Estimated by a model fitted to DFT

formula, space group, case, method, remark, result
c-BAs, -, magnesium dopant on a boron site next to a zinc dopant on a boron site, ML-predicted DFT-HSE06, -, binding energy (positive if they attract) (Mg_B(-1) + Zn_B(-1) → Mg_B–Zn_B(-2)) -0.54 eV
hcp Ti, P63/mmc, potassium–vacancy pair moving on the titanium sublattice, estimated DFT-r2SCAN, -, migration barrier 1.15 eV
diamond-cubic Ge, Fd-3m, Au on Ge's site next to S on Ge's site, ML-predicted DFT-HSE06, shallow levels aren't counted, transition level above valence band (+1/0) 0.19 eV
rutile SnO2, -, lithium dopant on a tin site next to a zirconium dopant on a tin site, surrogate DFT-HSE06, -, binding energy (positive if they attract) (between neutral defects) 0.74 eV
h-BN, P63/mmc, barium dopant on a boron site next to a silicon dopant on a boron site, estimated DFT-HSE06, -, binding energy (positive if they attract) (Fermi level at the conduction band's bottom) 0.51 eV
ordered zinc-blende SiGe, F-43m, "chromium diffusing interstitially, neutral charge state", surrogate DFT-r2SCAN, -, migration barrier 0.8 eV
GeO2, P42/mnm, "Mn migration by the interstitial mechanism, rutile, charge +2", estimated DFT-HSE06, -, migration barrier 0.6 eV
m-HfO2, -, iron dopant on a hafnium site next to a tungsten dopant on a hafnium site, estimated DFT-HSE06, -, binding energy (positive if they attract) (Fe_Hf(0) + W_Hf(+2) → Fe_Hf–W_Hf(+2)) 0.1 eV
theta-Al2O3, -, arsenic dopant on an oxygen site next to the oxygen vacancy, ML-predicted DFT-HSE06, shallow levels aren't counted, transition level above valence band (+2/+1) 1.81 eV
fluorite CaF2, -, sulfur dopant on a fluorine site next to a selenium dopant on a fluorine site, ML-DFT-HSE06, shallow levels aren't counted, transition level above valence band (+1/0) 4.12 eV
baddeleyite (ZrO2), -, beryllium dopant on a zirconium site next to a tantalum dopant on a zirconium site, surrogate DFT-HSE06, -, binding energy (positive if they attract) (between neutral defects) 3.49 eV
ZrSiO4, I41/amd, gallium dopant on an oxygen site next to a germanium dopant on a silicon site, estimated DFT-HSE06, -, binding energy (positive if they attract) (Ga_O(-2) + Ge_Si(0) → Ga_O–Ge_Si(-2)) 0.75 eV